{"formula": "La2AlCrO6", "sg": "P21/c", "xc": "ML-r²SCAN+U and HSE06", "static k value": 23.1}
{"formula": "CoSb2O6", "sg": "C2/c, monoclinic", "xc": "ML-DFT (r2SCAN)", "static k value": 10.9}
{"formula": "CeW2O8", "sg": "P2_1, monoclinic", "xc": "ML-DFT (r2SCAN)", "static k value": 21.6}
{"formula": "Zn3N2", "sg": "P4_2/m, tetragonal", "xc": "ML-DFT (r2SCAN)", "static k value": 23.3}
{"formula": "LiGaMo2O8", "sg": "P-1, triclinic", "xc": "ML-DFT (r2SCAN)", "static k value": 10.3}
{"formula": "Ba4Fe3F16", "sg": "Cc, monoclinic", "xc": "ML-r²SCAN+U and HSE06", "static k value": 11.8}
{"formula": "ScInN2", "sg": "Pmc2_1, orthorhombic", "xc": "ML-DFT (r2SCAN)", "static k value": 12.3}
{"formula": "WCrO6", "sg": "P-1, triclinic", "xc": "ML-DFT (r2SCAN)", "static k value": 34.1}
{"formula": "LiYO2", "sg": "P2_1/c, monoclinic", "xc": "ML-DFT (r2SCAN)", "static k value": 11.7}
{"formula": "Hf2ThO6", "sg": "P212121", "xc": "ML-r²SCANh", "static k value": 24.2}
{"formula": "Na2BaS2", "sg": "Ccc2, orthorhombic", "xc": "ML-DFT (r2SCAN)", "static k value": 9.7}
{"formula": "Sr3Mg2O2N2", "sg": "R-3m, rhombohedral", "xc": "ML-hybrid DFT (HSE06)", "static k value": 17.3}